Within ML-r2SCAN+rVV10, Zn₂Si(110) (Fm3̄m) covered by MgBr₂(0001) (P3̄m1) is found to have a shortest distance across of 3.59 Å. P4/mmm MnAl(001) on Fm-3m Pb(100) was studied in ML-r2SCAN+rVV10, where its shortest distance across equals 2.82 Å. R-3m Sr3P2O8(0001) on R-3m NaScO2(10-14) was studied in ML-r2SCAN+rVV10, where its shortest distance across equals 2.28 Å. Within ML-r2SCAN+rVV10, GeSe(100) (Pnma) covered by Zr(0001) (P6₃/mmc) is found to have a shortest distance across of 2.62 Å. Within ML-r2SCAN+rVV10, Ag₂BaSnS₄(001) (I222) covered by YGe₃(010) (Cmcm) is found to have a shortest distance across of 2.62 Å. Fm-3m CaF2(111) on P63/m Si3N4(0001), fit 2 was studied in ML-r2SCAN+rVV10, where its shortest distance across equals 1.69 Å. Within ML-r2SCAN+rVV10, MgSb₂O₆(100) (P4₂/mnm) covered by HoRh(110) (Pm3̄m) is found to have a shortest distance across of 2.07 Å. MoS₂(0001) (P6₃/mmc) covered by ZrB₁₂(110) (Fm3̄m) was studied in ML-r2SCAN+rVV10, where its shortest distance across equals 2.00 Å. Cu(111) (Fm3̄m) covered by MoSi₂(001) (I4/mmm), coincidence cell 2 was studied in ML-r2SCAN+rVV10, where its shortest distance across equals 2.22 Å. Within ML-r2SCAN+rVV10, CoSi(110) (P2₁3) covered by AlN(101̄0) (P6₃mc) is found to have a shortest distance across of 1.78 Å. Bi₂Al₄O₉(010) (Pbam) covered by Ba₂BiSbO₆(101̄1) (R3̄), coincidence cell 2 was studied in ML-r2SCAN+rVV10, where its shortest distance across equals 2.27 Å. Within ML-r2SCAN+rVV10, P-3m1 La2O2S(0001) on Fm-3m MgS(100) is found to have a shortest distance across of 2.05 Å. SrO(100) (Fm3̄m) covered by Fe₂B(101) (I4/mcm) was studied in ML-r2SCAN+rVV10, where its shortest distance across equals 1.92 Å. ZnSe(111)A (F4̄3m) covered by Ti₂GaN(0001) (P6₃/mmc) was studied in ML-r2SCAN+rVV10, where its shortest distance across equals 2.53 Å. LaMg₃(100) (Fm3̄m) covered by HoS(100) (Fm3̄m) was studied in ML-r2SCAN+rVV10, where its shortest distance across equals 2.66 Å. BaSrTi₂O₆(100) (I4mm) [perovskite (110)] covered by TiSi₂(010) (Fddd), coincidence cell 3 was studied in ML-r2SCAN+rVV10, where its shortest distance across equals 1.71 Å. Within ML-r2SCAN+rVV10, ZnO(112̄0) (P6₃mc) covered by YAg(110) (Pm3̄m) is found to have a shortest distance across of 2.14 Å. NbN(100) (Fm3̄m) covered by AlTi₄N₃(0001) (P6₃/mmc) was studied in ML-r2SCAN+rVV10, where its shortest distance across equals 2.11 Å. RuSb₂(101) (Pnnm) covered by BaS₃(100) (P4̄2₁m) was studied in ML-r2SCAN+rVV10, where its shortest distance across equals 2.37 Å. Within ML-r2SCAN+rVV10, Fm-3m KCl(100) on R-3c LaAlO3(10-14) is found to have a shortest distance across of 2.58 Å. TlI(010) (Cmcm) covered by Cu(100) (Fm3̄m) was studied in ML-r2SCAN+rVV10, where its shortest distance across equals 2.72 Å. Zn₂SnO₄(010) (Imma) [spinel (110)] covered by Mg₃Nb₆O₁₁(011̄2) (P3̄m1) was studied in ML-r2SCAN+rVV10, where its shortest distance across equals 1.90 Å. Within ML-r2SCAN+rVV10, CdHfN₂(011̄2) (R3̄m) covered by AlN(0001)A (P6₃mc), coincidence cell 2 is found to have a shortest distance across of 1.89 Å. Within ML-r2SCAN+rVV10, ScBO₃(101̄1) (R3̄c) covered by CuPN₂(100) (I4̄2d) is found to have a shortest distance across of 1.73 Å. SiO₂(101̄1) (P3₂21) covered by Sr₂B₂O₅(100) (P2₁/c), coincidence cell 2 was studied in ML-r2SCAN+rVV10, where its shortest distance across equals 1.60 Å. Within ML-r2SCAN+rVV10, I-42m NiSi3P4(102) on Pnma YScO3(100) is found to have a shortest distance across of 1.68 Å. Within ML-r2SCAN+rVV10, PdF₄(100) (Fdd2) covered by LiC(101) (Immm) is found to have a shortest distance across of 1.71 Å. Within ML-r2SCAN+rVV10, Fm-3m ScSe(100) on Cmc21 ZrGeTe4(010) is found to have a shortest distance across of 2.86 Å. Within ML-r2SCAN+rVV10, ZnTe(110) (F4̄3m) covered by BeF₂(101̄0) (P3₁21) is found to have a shortest distance across of 2.03 Å. MgO(100) (Fm3̄m) covered by LaOF(100) (P4/nmm) was studied in ML-r2SCAN+rVV10, where its shortest distance across equals 2.11 Å. Within ML-r2SCAN+rVV10, Th₃P₄(110) (I4̄3d) covered by NbN(101̄0) (P6̄m2) is found to have a shortest distance across of 2.16 Å. Within ML-r2SCAN+rVV10, MoN(101̄0) (P6₃mc) covered by ThN(100) (Fm3̄m), coincidence cell 3 is found to have a shortest distance across of 2.28 Å.